Surrogate-model predictions

With ML-predicted r2SCAN+rVV10, we obtain for NaCl (100) covered by MoB<sub>2</sub> (10-14) (remark: this method failed a lab check: work of separation) an ideal work of separation of 0.59 J/m2.
With ML-predicted r2SCAN+rVV10, we obtain for P6/mmm TiB2(10-12) on R-3m B6As(0001) (remark: this method failed a lab check: work of separation) an ideal work of separation of 3.32 J/m2.
With ML-predicted r2SCAN+rVV10, we obtain for C2/m Nb6C5(11-1) on P63/mmc Ti(10-10) an ideal work of separation of 5.31 J/m2.
With ML-predicted r2SCAN+rVV10, we obtain for NiSb (10-11) covered by Ti<sub>3</sub>AlC (100) an ideal work of separation of 3.34 J/m2.
Calculations on LuS (100) covered by NbIr (100) with ML-predicted r2SCAN+rVV10 yield an ideal work of separation of 3.14 J/m2.
Calculations on CdGeAs<sub>2</sub> (100) covered by SnF<sub>4</sub> (001) with ML-predicted r2SCAN+rVV10 yield an ideal work of separation of 0.54 J/m2.
Calculations on Pt<sub>2</sub>Si (100) covered by Zr (0001) with ML-predicted r2SCAN+rVV10 yield an ideal work of separation of 4.3 J/m2.
Calculations on Bi<sub>2</sub>O<sub>2</sub>Se (103) covered by SrMg<sub>2</sub>As<sub>2</sub> (0001) with ML-predicted r2SCAN+rVV10 yield an ideal work of separation of 1.06 J/m2.
Calculations on CdF<sub>2</sub> (110) covered by Nb<sub>4</sub>O<sub>5</sub> (100) with ML-predicted r2SCAN+rVV10 (remark: this method failed a lab check: work of separation) yield an ideal work of separation of 2.42 J/m2.
With ML-predicted r2SCAN+rVV10, we obtain for TiSi<sub>2</sub> (010) (Cmcm) covered by Mo<sub>3</sub>Si (111) an ideal work of separation of 4.43 J/m2.
Calculations on InAs (110) covered by PbSe (110) with ML-predicted r2SCAN+rVV10 yield an ideal work of separation of 0.91 J/m2.
With ML-predicted r2SCAN+rVV10, we obtain for SmRh (111) covered by TiAl (110) an ideal work of separation of 3.49 J/m2.
Calculations on I4/mcm Pt3Ge(211) on P-6m2 NbN(10-10) with ML-predicted r2SCAN+rVV10 yield an ideal work of separation of 2 J/m2.
Calculations on La (001)/calcium hexaboride-type LaB<sub>6</sub> (111) with ML-predicted r2SCAN+rVV10 (remark: this method has passed no lab check, and failed one on pairs that react) yield an ideal work of separation of 2.01 J/m2.
Calculations on Fm-3m YH2(110) on Cmc21 BaZnF4(010) with ML-predicted r2SCAN+rVV10 (remark: this method failed a lab check: work of separation) yield an ideal work of separation of 0.98 J/m2.
With ML-predicted r2SCAN+rVV10, we obtain for Pnma ThS2(001) on Cmcm SnSe(010) an ideal work of separation of 0.58 J/m2.
Calculations on CaF<sub>2</sub> (111) covered by Cu<sub>2</sub>SnTe<sub>3</sub> (101) with ML-predicted r2SCAN+rVV10 (remark: this method failed a lab check: work of separation) yield an ideal work of separation of 0.22 J/m2.
Calculations on CoAl(110) on Y-ended YB2(0001) (aluminium diboride structure) with ML-predicted r2SCAN+rVV10 (remark: this method has passed no lab check, and failed one on pairs that react) yield an ideal work of separation of 3.12 J/m2.
Calculations on Pm-3m FeNi3(100) on Pnnm FeP2(101) with ML-predicted r2SCAN+rVV10 (remark: this method failed a lab check: work of separation) yield an ideal work of separation of 4.06 J/m2.
Calculations on Ir (001)/matlockite-type BiOCl (001) with ML-predicted r2SCAN+rVV10 (remark: this method failed a lab check: a work of adhesion's change between two substrates) yield an ideal work of separation of 0.63 J/m2.
With ML-predicted r2SCAN+rVV10, we obtain for Au (001)/rock salt-type MgO (110) (remark: this method failed a lab check: a work of adhesion's change between two substrates) an ideal work of separation of 1.38 J/m2.
Calculations on AgCoO<sub>2</sub> (0001) covered by hexagonal BN (0001) with ML-predicted r2SCAN+rVV10 yield an ideal work of separation of 0.39 J/m2.
Calculations on cubic ZnS (110) covered by V<sub>3</sub>B<sub>2</sub> (100) with ML-predicted r2SCAN+rVV10 (remark: this method failed a lab check: work of separation) yield an ideal work of separation of 2.25 J/m2.
Calculations on R-3m RbSmSe2(10-14) on P-4m2 InGaSb2(001) [zincblende (100)] with ML-predicted r2SCAN+rVV10 yield an ideal work of separation of 0.63 J/m2.